Estimates, from a fitted model

Columns: ML-estimated elastic constant C12 [GPa]; ML-estimated energy of formation [eV/atom]; ML-estimated Young modulus [GPa]; ML-estimated thermal conductivity [W/(m K)]
Bi5Sc3SmIO13 = 52, -2.33, 93, 1.0
HfO = 146, -2.80, 314, 13
MgAs2 = 32.9, -0.41, 52, 4.0
Ti0.5Ta0.5 = 118, -0.02, 83, 16
ZnCa = 26.6, -0.24, 43.2, 68
YbS0.7425N0.2475O0.006 = 22.7, -2.18, 127, 3.2
Gd6TeO12 = 110, -3.37, 183, 2.3
Mn0.74Fe0.18Mg0.08Al1.92Ga0.08O4 = 166, -3.06, 223, 6.7
ZnPb3Sb2O9 (Pm-3m) = 84, -1.49, 121, 1.5
LuTl3AsN3O13 = 22.9, -1.06, 30.2, 0.8
Au2Fe = 124, 0.03, 115, 35
GeS3 = 4.95, -0.35, 26.3, 3.4
ordered Ba3Te0.5S4.5 = 22.2, -1.83, 45.2, 0.72
Fe0.88Ni0.12 = 130, -0.01, 180, 60
TlNa3F6 = 27.8, -2.57, 48.2, 2.1
Mg2Sr2Ba3Rb3F17 = 29.3, -3.84, 65, 1.1
Cu0.75Ti0.25 (P6_3/mmc) = 100, -0.09, 148, 25
MgAl = 35.9, -0.03, 60, 120
Ga2CdSm2S7 = 35.1, -1.49, 70, 1.0
Si3As4 (P6_3/m) = 32.7, -0.12, 68, 9
Hg3Cl5 = 14.2, -0.76, 18.0, 0.49
In3Cs4I13 = 7.8, -1.13, 14.2, 0.35
HoSb2Al2S = 41.9, -0.87, 80, 13
Ag0.9977Te0.0023 = 91, 0.00, 82, 400
Fe0.7Ni3.3 = 151, -0.08, 220, 110
Cu0.9Ti0.1 = 80, -0.02, 134, 48
Nb0.68W0.32 = 158, -0.03, 168, 68
cobalt(III) chloride = 11.9, -0.87, 35.1, 1.9
CoSiPt2 (Fm-3m) = 194, -0.46, 184, 13
Ba3LiF7 = 36.7, -3.98, 65, 2.0
CaZnC2O6 = 85, -2.10, 112, 3.1
Fe0.55Mn0.45 = 100, -0.02, 192, 15